Machine-learning estimates for materials that may not exist (not simulated directly)

CaMgGa4 [F-43m], (111) surface by ML-RPBE → E$_{ads}$ of OH (RPBE) -1.08 eV
Hf$_2$Pd$_4$Pt$_9$ (0 0 1) surface [I4/m, tetragonal] by ML-r2SCAN meta-GGA → r2SCAN E$_{ad}$(CO) -1.84 eV
Nd$_3$O$_3$Ti (1 1 0) surface [P4/nmm, tetragonal] by ML-RPBE → RPBE adsorption energy of H -0.81 eV
LaAu11 [I41/amd], (101) surface by ML-RPBE → RPBE adsorption energy of N 1.31 eV